Estimated by a model fitted to DFT

ML-estimated r²SCAN predicts that Al interstitial migration in ordered ferroelectric hafnium zirconate (q = +1) has a migration barrier of 1.87 eV.
estimated HSE predicts that a Mg dopant on a Be site paired with vanadium in an interstitial position in wurtzite beryllium monoxide (P63mc) has a binding energy (positive if they attract) (Mg_Be(0) + vanadium_i(0) → Mg_Be–vanadium_i(0)) of 0.84 eV.
ML-predicted HSE gives Sn interstitial migration in wurtzite gallium mononitride (q = 0) a migration barrier of 1.37 eV.
ML-HSE predicts that the (V_Si + Co_i) complex in diamond cubic elemental silicon (remark: shallow levels aren't counted) has a transition level above valence band (+1/0) of 0.13 eV.
ML-predicted HSE predicts that the (Li_Al + Ti_Al) complex in alpha-aluminium oxide has a binding energy (positive if they attract) (Li_Al(-2) + Ti_Al(0) → Li_Al–Ti_Al(-2)) of 0.21 eV.
estimated HSE gives the (Cl_O + Li_i) complex in sinoite (disilicon dinitride oxide) a binding energy (positive if they attract) (Cl_O(-1) + Li_i(-1) → Cl_O–Li_i(-2)) of -0.2 eV.
ML-predicted r²SCAN predicts that Bi interstitial migration in zinc blende gallium monoarsenide (q = +1) has a migration barrier of 1.04 eV.
surrogate HSE gives Be on Mo's site next to a vacancy of Mo in 2H-MoS2 (P63/mmc) a binding energy (positive if they attract) (Fermi level at mid-gap) of 1.12 eV.
ML-estimated HSE gives Sb on Zn's site next to a vacancy of Zn in zinc-blende ZnSe (F-43m) a binding energy (positive if they attract) (Fermi level at mid-gap) of 0.9 eV.
surrogate HSE gives the (Al_In + C_P) complex in zinc blende indium monophosphide a binding energy (positive if they attract) (Al_In(0) + C_P(-1) → Al_In–C_P(-1)) of -0.08 eV.
ML-predicted HSE gives the (Si_Hf + Cr_i) complex in ferroelectric orthorhombic hafnium dioxide (remark: shallow levels aren't counted) a transition level above valence band (+4/+3) of 1.58 eV.
ML-predicted HSE gives the (Sr_Si + Zr_Si) complex in quartz (silicon(IV) oxide) (P3221) (remark: shallow levels aren't counted) a transition level below conduction band (+2/+1) of 7.24 eV.
estimated r²SCAN predicts that N interstitial migration in wurtzite zinc monoxide (q = 0) has a migration barrier of 1.73 eV.
ML-predicted HSE predicts that Sb on Si's site next to Ti on Si's site in 4H-SiC (P63mc) has a binding energy (positive if they attract) (Fermi level at the valence band's top) of 0 eV.
ML-estimated HSE predicts that Ga on N's site next to Hf on Al's site in wurtzite AlN (P63mc) has a binding energy (positive if they attract) (Ga_N(-1) + Hf_Al(+1) → Ga_N–Hf_Al(0)) of 1.31 eV.
ML-estimated HSE predicts that the (Bi_Ge + C_Si) complex in zinc blende SiGe (alloy with ordered site occupancy) (remark: shallow levels aren't counted) has a transition level above valence band (0/-1) of 1.07 eV.
ML-predicted HSE predicts that the (B_Ti + Li_Sr) complex in tetragonal strontium titanium oxide has a binding energy (positive if they attract) (B_Ti(+1) + Li_Sr(0) → B_Ti–Li_Sr(+1)) of 0.5 eV.
ML-predicted HSE gives Te on O's site next to a vacancy of In in bixbyite In2O3 (Ia-3) a binding energy (positive if they attract) (Te_O(+4) + v_In(+1) → Te_O–v_In(+5)) of 6.78 eV.
surrogate HSE predicts that interstitial H next to interstitial Ni in hexagonal La2O3 (P-3m1) has a binding energy (positive if they attract) (H_i(-1) + Ni_i(0) → H_i–Ni_i(-1)) of 0.29 eV.
ML-estimated HSE gives Te migration by the interstitial mechanism in ZrO2 (P21/c) (monoclinic, charge -2) a migration barrier of 1.92 eV.
ML-HSE gives the (Ti_Mg + C_i) complex in periclase (magnesium monoxide) a binding energy (positive if they attract) (Fermi level at mid-gap) of 1 eV.
surrogate r²SCAN gives N interstitial migration in tetragonal tin(II) oxide (q = -3) a migration barrier of 1.23 eV.
ML-HSE gives As on O's site next to C on Ga's site in beta-Ga2O3 (C2/m) (remark: shallow levels aren't counted) a transition level below conduction band (+1/0) of 1.94 eV.
ML-predicted HSE predicts that Sb interstitial migration in zinc blende gallium monophosphide (q = -1) has a migration barrier of 0.97 eV.
ML-HSE predicts that vanadium migration by the interstitial mechanism in CaF2 (Fm-3m) (fluorite-type, charge +2) has a migration barrier of 2.37 eV.
surrogate HSE gives the (Sb_In + Y_Ga) complex in CuAu-I ordered GaInAs2 (alloy with ordered site occupancy) a binding energy (positive if they attract) (between neutral defects) of 0.05 eV.
ML-estimated HSE gives the (F_C + Si_C) complex in cubic diamond (carbon) (remark: shallow levels aren't counted) a transition level above valence band (0/-1) of 3.18 eV.
ML-HSE predicts that N migration by the interstitial mechanism in BAs (F-43m) (zinc-blende, charge 0) has a migration barrier of 1.62 eV.
surrogate HSE predicts that the (Al_In + Zn_i) complex in indium gallium zinc oxide (P2/m) (alloy with ordered site occupancy) (remark: shallow levels aren't counted) has a transition level above valence band (+3/+2) of 0.35 eV.
ML-estimated HSE predicts that the (Cl_O + Li_i) complex in rutile germanium oxide (P42/mnm) has a binding energy (positive if they attract) (Fermi level at the conduction band's bottom) of -0.23 eV.